## BaCa<sub>6</sub>La (space group C2/m)
ML-r2SCAN results
modulus of rigidity: 8.3 GPa

## BaI<sub>2</sub> (space group P2<sub>1</sub>/m)
ML-r2SCAN results
modulus of rigidity: 8.4 GPa

## Sc<sub>16</sub>Ge<sub>11</sub>I (space group P-4)
ML-r2SCAN results
modulus of rigidity: 50 GPa

## In<sub>2</sub>NbO<sub>3</sub> (space group P2<sub>1</sub>)
ML-r2SCAN results
modulus of rigidity: 26.2 GPa

## LaAu<sub>3</sub>Ga<sub>7</sub> (space group R-3c)
ML-PBEsol results
modulus of rigidity: 41.3 GPa

## BeSnP<sub>2</sub> (space group Pna2<sub>1</sub>)
ML-r²SCAN+rVV10 results
modulus of rigidity: 56 GPa

## Gd<sub>2</sub>NH<sub>3</sub> (space group I-42d)
ML-r2SCAN results
modulus of rigidity: 51 GPa

## PtIn<sub>14</sub>TcO<sub>24</sub> (space group P1)
ML-r2SCAN results
modulus of rigidity: 62 GPa